formula, symmetry, system, method, remark, result
Zr4RhP2, Cmcm, -, ML-r2SCAN, -, interband ε2 at 2 eV 17.0
LaCu3Ni4S12, Im-3, -, ML-r2SCAN+U, -, elastic stiffness C44 50.5 GPa
Bi2AsS2, C2/m, "N_S center, growth conditions giving the lowest defect formation energy", ML-r2SCAN+rVV10 with HSE06 band edges, further charges may be stable, E_form at the VBM (q = -1) 2.81 eV
Mg2Pd3Ga4, C2/m, -, ML-r2SCAN, -, interband ε2 at 1 eV 39.3
Hf4CuC2, Cmcm, -, ML-r2SCAN, -, ρλ 20.8 ×10⁻¹⁶ Ω m²
Ba3Mg11MnAl12O34, C2/c, -, ML-r2SCAN shifted to the HSE06 gap, -, "linear absorption coefficient (direct transitions, 589 nm) 0.0 per μm"
ullmannite-type SbPdSe, -, -, ML-r2SCAN, -, "ħω_p (intraband, unscreened) 3.04 eV"
CsNbHI5Cl2, C2/m, -, ML-r2SCAN+rVV10 shifted to the HSE06 gap, -, Abbe number (νd) 5.66